A fitted model's guesses for real and hypothetical materials (not simulated directly)

Calculations on Rh(111)/PtCoO2(11−20) with ML-r2SCAN+rVV10 (remark: this method failed a lab check) yield a work of separation of 2.8 J/m².
Calculations on Y5Sc5N8 (P-6) with ML-r²SCAN yield a mean linear thermal expansion at 300 K of 7 ppm/K.
With ML-r²SCAN, we obtain for a Be2Ru(110) slab (I4/mmm, #139) a work function of 4.9 eV.
With ML-r2SCAN+rVV10, we obtain for an AlCo2Rh3S8(0001) slab (R-3m, #166) a surface energy of 1.2 J/m².
With ML-r²SCAN, we obtain for Si0.53Sr0.29Al0.18O0.914N0.471 glass (remark: a learned potential made the glass) a predicted gap with tail states of 3.3 eV.
With ML-r²SCAN, we obtain for Al4CaO8Sr (C2, #5) an energy of formation of -3.3 eV per atom.
With ML-r²SCAN, we obtain for Co3Ga18Pt10Sr3 (P3m1, #156) a bulk modulus of 107 GPa.
Calculations on As47S46Te7 glass with ML-r2SCAN+D3 (remark: a learned potential made the glass) yield a predicted gap without tail states of 1.7 eV.